| Crystal | Functional | Remark | Hole barrier from the first layer into the second [eV] |
|---|---|---|---|
| β-(Al₀.₁₂₅Ga₀.₈₇₅)₂O₃/β-Al₀.₅In₀.₅GaO₃ heterostructure, (001) orientation, at the in-plane lattice constant of β-In₀.₂₅Ga₁.₇₅O₃ | an ML model of a dielectric-dependent hybrid with spin–orbit coupling | this method failed a lab check | -0.13 |
| La₀.₅Y₀.₅LuO₃/SrTiO₃ heterostructure, (001) orientation, at the in-plane lattice constant of Sr₀.₅Pb₀.₅Sn₀.₇₅Ti₀.₂₅O₃ | an ML model of a dielectric-dependent hybrid with spin–orbit coupling | this method failed a lab check | 0.09 |
| PbTiO₃/La₀.₅Y₀.₅ScO₃ heterostructure, (001) orientation, at the in-plane lattice constant of Ba₀.₅Pb₀.₅Ti₀.₂₅Ge₀.₇₅O₃ | an ML model of a dielectric-dependent hybrid with spin–orbit coupling | this method failed a lab check | 1.08 |
| β-(In₀.₁₂₅Ga₀.₈₇₅)₂O₃/β-(Al₀.₇₅Ga₀.₂₅)₂O₃ heterostructure, (001) orientation, at the in-plane lattice constant of β-Al₀.₇₅Ga₁.₂₅O₃ | an ML model of a dielectric-dependent hybrid with spin–orbit coupling | this method failed a lab check | 0.36 |
| YScO₃/AgNbO₃ heterostructure, (001) orientation, at the in-plane lattice constant of NdScO₃ | an ML model of a dielectric-dependent hybrid with spin–orbit coupling | this method failed a lab check | -0.88 |
| CaHfO₃/AgTaO₃ heterostructure, (001) orientation, at the in-plane lattice constant of KSbO₃ | an ML model of a dielectric-dependent hybrid with spin–orbit coupling | this method failed a lab check | -0.97 |
| BiGaO₃/NaSbO₃ heterostructure, (001) orientation, at the in-plane lattice constant of KNbO₃ | an ML model of a dielectric-dependent hybrid with spin–orbit coupling | this method failed a lab check | 1.44 |
| LaSc0.5In0.5O3/Ba0.5Pb0.5TiO3 on LSAT(001) | an ML model of a dielectric-dependent hybrid with spin–orbit coupling | this method failed a lab check | -1.03 |
| β-Al₁.₂₅In₀.₅Ga₀.₂₅O₃/β-AlIn₀.₅Ga₀.₅O₃ heterostructure, (010) orientation, at the in-plane lattice constant of β-Al₀.₂₅Ga₁.₇₅O₃ | an ML model of a dielectric-dependent hybrid with spin–orbit coupling | this method failed a lab check | -0.10 |
| β-Al₁.₅In₀.₂₅Ga₀.₂₅O₃/β-(Al₀.₃₇₅Ga₀.₆₂₅)₂O₃ heterostructure, (010) orientation, at the in-plane lattice constant of β-Al₀.₅Ga₁.₅O₃ | an ML model of a dielectric-dependent hybrid with spin–orbit coupling | this method failed a lab check | -0.22 |
| Y₀.₅Bi₀.₅ScO₃/K₀.₅Ag₀.₅NbO₃ heterostructure, (001) orientation, at the in-plane lattice constant of KNbO₃ | an ML model of a dielectric-dependent hybrid with spin–orbit coupling | this method failed a lab check | 0.51 |
| AgTa₀.₇₅Sb₀.₂₅O₃/SrHf₀.₂₅Sn₀.₇₅O₃ heterostructure, (001) orientation, at the in-plane lattice constant of SrTiO₃ | an ML model of a dielectric-dependent hybrid with spin–orbit coupling | this method failed a lab check | 1.11 |